Estimated by a model fitted to DFT

* rhombohedral diyttrium carbide (10-14)/orthorhombic Ca2Ga2O5 (110) interface: ML-predicted r2SCAN+rVV10 (remark: this method failed a lab check: work of separation) ideal work of separation 2.04 J m⁻²
* Fm-3m Ag(100) on P63/mmc TaS2(0001): ML-predicted r2SCAN+rVV10 ideal work of separation 1.38 J m⁻²
* tetragonal KInTe2 (110)/chalcopyrite CuBS2 (110) interface: ML-predicted r2SCAN+rVV10 ideal work of separation 0.35 J m⁻²
* fluorite calcium fluoride (111)/cubic argon (111) interface: ML-predicted r2SCAN+rVV10 ideal work of separation 0.17 J m⁻²
* fcc palladium (111)/tetragonal Ba2HfS4 (001) interface: ML-predicted r2SCAN+rVV10 (remark: this method failed a lab check: work of separation) ideal work of separation 1.47 J m⁻²
* interface between chromium (110) and Si-terminated pentatungsten trisilicide (110) (W5Si3 structure): ML-predicted r2SCAN+rVV10 (remark: this method has passed no lab check, and failed one on pairs that react) ideal work of separation 3.62 J m⁻²
* Ba(110) on YF3(111) (β-YF3 structure): ML-predicted r2SCAN+rVV10 (remark: this method failed a lab check: a work of adhesion's change between two substrates) ideal work of separation 0.75 J m⁻²
* tetragonal bismuth oxyiodide (001)/cubic HfPdSn (100) interface: ML-predicted r2SCAN+rVV10 ideal work of separation 0.7 J m⁻²